{"formula": "InS bilayer", "xc": "ML-r2SCAN+rVV10", "remark": "this method failed a lab check", "work of adhesion [J m⁻²]": 0.244}
{"formula": "ScCo5(11-20) surface", "sg": "P6/mmm, #191", "xc": "ML-r²SCAN", "surface formation energy [J m⁻²]": 2.18}
{"formula": "K on ZnTe(001)", "xc": "ML-r²SCAN", "interface energy per unit area [J m⁻²]": -2.10}
{"formula": "CaZnGe3O8(0001) surface", "sg": "R-3m, #166", "xc": "ML-r²SCAN", "surface formation energy [J m⁻²]": 0.83}
{"formula": "ScSn2", "sg": "Fddd, #70", "xc": "ML-r²SCAN", "remark": "without LO-TO splitting", "highest optical phonon frequency at Γ [cm^-1]": 221}
{"formula": "FeCrV2O8", "sg": "C2/m, #12", "xc": "ML-r2SCAN+U and HSE06", "static dielectric constant": 13.0}
{"formula": "CuCd2AlS4", "sg": "I-4, #82", "case": "missing copper atom (v_Cu)", "xc": "ML-DD-RSH-CAM", "remark": "further charges may be stable", "(0/-) charge transition level above the VBM [eV]": 0.67}
{"formula": "hexagonal BeO(10-10) with an orthorhombic Sr3GeO(100) overlayer", "xc": "ML-r2SCAN+rVV10", "remark": "this method failed a lab check", "interfacial work of separation [J m⁻²]": 0.65}
{"formula": "ScIn7C9N20", "sg": "Cm, #8", "xc": "ML-r²SCAN", "effective mass of electrons [m0]": 0.86}
{"formula": "Na2SnSeO6", "sg": "P21/c", "case": "(11-1) surface", "xc": "ML-r²SCAN", "surface formation energy [J m⁻²]": 1.05}
{"formula": "Cs3Co2B3Pd4Pt11(02-21) surface", "sg": "R-3m, #166", "xc": "ML-RPBE", "adsorption energy of atomic sulfur at the GGA-RPBE level [eV]": -1.66}
{"formula": "InYP2S6(0001) surface", "sg": "R3, #146", "xc": "ML-r2SCAN+rVV10", "surface formation energy [J m⁻²]": 0.11}